Estimated by a model fitted to DFT

rutile GeO2, Lu substitutional on Ge complexed with an interstitial Mn atom
functional: ML-HSE06
association energy (positive = bound) for neutral pair from neutral constituents: 3.42 eV

alpha-Al2O3, Li substitutional on Al complexed with the O self-interstitial
functional: ML-HSE06
association energy (positive = bound) for neutral pair from neutral constituents: 2.15 eV

A-type La2O3, N substitutional on O complexed with an interstitial N atom
functional: ML-predicted HSE06
association energy (positive = bound) for (N_O–N_i)^4+ from N_O^2+ + N_i^2+: 1.24 eV

cubic Sc2O3 (Ia-3), Mg on Sc's site next to interstitial Be
functional: surrogate HSE06
association energy (positive = bound) for (Mg_Sc–Be_i)^1- from Mg_Sc^1- + Be_i^0: 0.27 eV

cubic GaAs, Na substitutional on Ga complexed with a Si substitutional on Ga
functional: surrogate HSE06
association energy (positive = bound) for (Na_Ga–Si_Ga)^1- from Na_Ga^2- + Si_Ga^1+: 0.69 eV

wurtzite BeO (P63mc), Ag substitutional on Be complexed with a Li substitutional on Be
functional: ML-HSE06
association energy (positive = bound) for (Ag_Be–Li_Be)^2- from Ag_Be^1- + Li_Be^1-: -0.63 eV

c-Si, substitutional Ag dopant complexed with an interstitial Co atom
functional: ML-HSE06
association energy (positive = bound) for (Ag_Si–Co_i)^1+ from Ag_Si^0 + Co_i^1+: 0.7 eV

monoclinic Ga2O3, As substitutional on O complexed with the Ga self-interstitial
functional: ML-estimated HSE06
association energy (positive = bound) for (As_O–Ga_i)^6+ from As_O^3+ + Ga_i^3+: -1.71 eV

zinc blende Si0.5Ge0.5, F substitutional on Si complexed with a Zn substitutional on Ge, ordered alloy
functional: surrogate HSE06
association energy (positive = bound) for (F_Si–Zn_Ge)^1+ from F_Si^3+ + Zn_Ge^2-: 2.68 eV

sinoite (Si2N2O), Hf substitutional on Si complexed with a vacant N site
functional: ML-predicted HSE06
association energy (positive = bound) for (Hf_Si–Va_N)^2- from Hf_Si^1- + Va_N^1-: 1.56 eV

baddeleyite-type HfO2, F substitutional on O complexed with a Nb substitutional on Hf
functional: estimated HSE06
association energy (positive = bound) for (F_O–Nb_Hf)^2- from F_O^1- + Nb_Hf^1-: 0.27 eV

InGaZnO4 (P2/m), Mn substitutional on Zn complexed with a Ta substitutional on Zn, ordered alloy
functional: surrogate HSE06
association energy (positive = bound) for (Mn_Zn–Ta_Zn)^1+ from Mn_Zn^0 + Ta_Zn^1+: 0.22 eV

2H-WS2 (P63/mmc), Te on S's site next to interstitial K
functional: estimated HSE06
association energy (positive = bound) for Fermi energy at the conduction band edge: -0.01 eV

zinc blende CdTe, I substitutional on Te complexed with a Zn substitutional on Cd
functional: ML-estimated HSE06
association energy (positive = bound) for (I_Te–Zn_Cd)^1+ from I_Te^1+ + Zn_Cd^0: 0.07 eV

beta-Si3N4 (P63/m), La substitutional on Si complexed with a S substitutional on N
functional: ML-predicted HSE06
association energy (positive = bound) for Fermi energy at the conduction band edge: -0.29 eV

2H-MoS2, Ga substitutional on S complexed with an O substitutional on S
functional: ML-HSE06
association energy (positive = bound) for Fermi energy at the conduction band edge: 0.21 eV